Estimated by a model fitted to DFT

{"compound": "film of RbCl(110) [Fm-3m] on C(111) [Fd-3m]", "method": "surrogate r2SCAN+rVV10", "separation work [J/m²]": 0}
{"compound": "film of W(110) [Im-3m] on Ho(10-10) [P63/mmc]", "method": "surrogate r2SCAN+rVV10", "separation work [J/m²]": 3.6}
{"compound": "film of BeTe(110) [F-43m] on SrTiN2(001) [P4/nmm]", "method": "surrogate r2SCAN+rVV10", "separation work [J/m²]": 0.5}
{"compound": "F-43m AlP(110) on Pnma Sb2S3(101)", "method": "surrogate r2SCAN+rVV10", "separation work [J/m²]": 0.9}
{"compound": "film of LuIr2(111) [Fd-3m] on Nb6C5(11-1) [C2/m]", "method": "surrogate r2SCAN+rVV10", "separation work [J/m²]": 4}
{"compound": "film of Pr2O3(110) [Ia-3] on LaTaO4(100) [P21/c]", "method": "surrogate r2SCAN+rVV10", "separation work [J/m²]": 2}
{"compound": "film of Ti2AlC(0001) [P63/mmc] on Y5Si3(10-10) [P63/mcm]", "method": "surrogate r2SCAN+rVV10", "separation work [J/m²]": 3.3}
{"compound": "R-3m RbSmSe2(10-11) on P63/mmc LaSeF(10-10)", "method": "surrogate r2SCAN+rVV10", "separation work [J/m²]": 0.6}